Estimated by a model fitted to DFT

Ru(0001) on Sr-ended SrZrO3(101) (orthorhombic perovskite structure) / ML-estimated r²SCAN+rVV10 (remark: this method failed a lab check: a work of adhesion's change between two substrates) / work of separation 1.03 J/m^2
cubic HoTl(111)/rhombohedral PtTe(0001) junction / ML-estimated r²SCAN+rVV10 / work of separation 1.8 J/m^2
tetragonal NbP(101)/α2-Ti3Al(0001) junction / ML-estimated r²SCAN+rVV10 / work of separation 4.15 J/m^2
half-Heusler LiAlSi(100)/tetragonal LaOCl(001) junction / ML-estimated r²SCAN+rVV10 / work of separation 0.75 J/m^2
P41212 SiO2(100) on P2/c LuTaO4(010) / ML-estimated r²SCAN+rVV10 / work of separation 1.85 J/m^2
Mg(0001)/baddeleyite-structured ZrO2(111) interface / ML-estimated r²SCAN+rVV10 (remark: this method failed a lab check: a work of adhesion's change between two substrates) / work of separation 0.8 J/m^2
hexagonal MoC(11-20)/TaN(11-20) (P-6m2) junction / ML-estimated r²SCAN+rVV10 / work of separation 7.04 J/m^2
P21/m TiS3(001) on P41212 SiO2(001) / ML-estimated r²SCAN+rVV10 / work of separation 0.37 J/m^2